BaZn(SO4)2 (space group #164); ML-r2SCAN; hole mass (in the ab plane): 2.14 m_e
LiAlUBr6 (space group #163); ML-r2SCAN+U; hole mass (in the ab plane): 7.8 m_e
NiGaIO6 (space group #163); ML-r2SCAN; hole mass (in the ab plane): 9.8 m_e
K6Na6IrO24F (space group #144); ML-r2SCAN; hole mass (in the ab plane): 34 m_e
ZnCd2Ag3Se2SI3 (space group R-3m); ML-r2SCAN+rVV10; hole mass (in the ab plane): 0.77 m_e
Cs3La(PO4)2 (space group P-3m1); ML-r2SCAN; hole mass (in the ab plane): 9.1 m_e
WMgF6 (space group R-3); ML-r2SCAN+U; hole mass (in the ab plane): 18.2 m_e
Cs3EuBr3Cl3 (space group #146); ML-r2SCAN+rVV10; hole mass (in the ab plane): 10.0 m_e
K2Ba3SeBr8Cl4 (space group I4/mmm); ML-r2SCAN+rVV10; hole mass (in the ab plane): 1.79 m_e
NiAlClO6 (space group #107); ML-r2SCAN; hole mass (in the ab plane): 7.3 m_e
Sr13Sc5Ga3Ag2O26 (space group #165); ML-r2SCAN; hole mass (in the ab plane): 7.5 m_e
HgGe3Cl8 (space group #166); ML-r2SCAN+U+rVV10; hole mass (in the ab plane): 2.56 m_e
Y2OF4 (space group #166); ML-r2SCAN; hole mass (in the ab plane): 3.5 m_e
BaZrSe2S (space group P4/mmm); ML-r2SCAN+rVV10; hole mass (in the ab plane): 0.72 m_e
Li2RbSbBr6 (space group R-3); ML-r2SCAN+rVV10; hole mass (in the ab plane): 5.5 m_e
La3AgGeSe7 (space group #173); ML-r2SCAN; hole mass (in the ab plane): 0.92 m_e
Cs3RbIrRh3S8 (space group #166); ML-r2SCAN; hole mass (in the ab plane): 2.37 m_e
Ba2VSi2O8 (space group #100); ML-r2SCAN+U; hole mass (in the ab plane): 11.1 m_e
In2AlP3 (space group I-4m2); ML-r2SCAN+rVV10; hole mass (in the ab plane): 0.44 m_e
TlCd8In7I24 (space group #137); ML-r2SCAN+rVV10; hole mass (in the ab plane): 1.12 m_e
Ca3SnGe2S9 (space group #148); ML-r2SCAN+rVV10; hole mass (in the ab plane): 2.53 m_e
AgIn3Sb2Te2 (space group #115); ML-r2SCAN+rVV10; hole mass (in the ab plane): 0.39 m_e
AcCu3TcO5 (space group #146); ML-r2SCAN+U; hole mass (in the ab plane): 4.7 m_e
Gd3AuSnS7 (space group P63); ML-r2SCAN+rVV10; hole mass (in the ab plane): 1.16 m_e
Cs2ZrI2Br4 (space group #139); ML-r2SCAN+rVV10; hole mass (in the ab plane): 2.00 m_e
AgNbS2 (space group #194); ML-r2SCAN; hole mass (in the ab plane): 0.77 m_e
BaSiAs2 (space group #122); ML-r2SCAN; hole mass (in the ab plane): 0.51 m_e
AcIF2 (space group #164); ML-r2SCAN+rVV10; hole mass (in the ab plane): 1.22 m_e
Ba3V4Si3P2O24 (space group #160); ML-r2SCAN; hole mass (in the ab plane): 4.7 m_e
tetragonal TmAgTe2; ML-r2SCAN+rVV10; hole mass (in the ab plane): 0.44 m_e
ZnSnTeO6 (space group #163); ML-r2SCAN; hole mass (in the ab plane): 7.4 m_e
Rb4Dy3InO8 (space group R-3m); ML-r2SCAN; hole mass (in the ab plane): 1.70 m_e